Estimated by a model fitted to DFT

## rutile GeO2 (P42/mnm), P at a site normally held by O paired with a single Ag atom replacing Ge at nearest-neighbour distance
ML-HSE06 results
remark: shallow levels aren't counted
energy of the -3/-4 transition above the valence band top: 3.61 eV

## cubic BN, nearest-neighbor pair of a Zn_B substitution and a Be_B substitution
ML-HSE06 results
energy released by the reaction Be_B(-1) + Zn_B(0) → Be_B–Zn_B(-1): 0.2 eV

## rock-salt MgO, nearest-neighbor pair of niobium replacing a magnesium atom and lanthanum substituting for magnesium
ML-predicted HSE06 results
remark: shallow levels aren't counted
+2/+1 level, VBM-referenced: 4.88 eV

## rhombohedral TaLiO$_3$, migration of the vanadium interstitial, 3+ charge state
estimated HSE06 results
migration barrier: 2.21 eV

## Ge-I, Si on Ge's site next to interstitial Cu
estimated HSE06 results
energy released by the reaction Si_Ge(0) + Cu_i(+1) → Si_Ge–Cu_i(+1): 0.04 eV

## α-quartz SiO2, Lu_Si-Zr_Si pair
ML-estimated HSE06 results
remark: shallow levels aren't counted
+1/0 thermodynamic level (from VBM): 1.02 eV

## bixbyite Sc2O3, Ta on the Sc sublattice in the first coordination shell of an extra Cl atom between lattice sites
ML-HSE06 results
remark: shallow levels aren't counted
+3/+2 thermodynamic level below the CBM: 3.26 eV

## C (Fd-3m), complex of S on the C sublattice and interstitial Ni at nearest-neighbour separation
surrogate HSE06 results
remark: shallow levels aren't counted
-1/-2 thermodynamic level (from VBM): 5.19 eV

## wurtzite AlN, Y_Al-Ni_i complex
ML-predicted HSE06 results
charge-conserving binding energy for Y_Al(0) + Ni_i(+1) → Y_Al–Ni_i(+1): 0.27 eV

## Cu2O (Pn-3m), complex of C on the O site and Zr substituting for Cu
ML-predicted HSE06 results
remark: shallow levels aren't counted
transition level above valence band (0/-1): 1.36 eV

## wurtzite GaN, lithium interstitial next to a lithium atom at an interstitial site
ML-predicted HSE06 results
charge-neutral pair binding energy: -0.29 eV

## 2H-WSe2 (P63/mmc), complex of S on the Se site and S at a Se site
ML-predicted HSE06 results
binding energy in the neutral charge state: 0 eV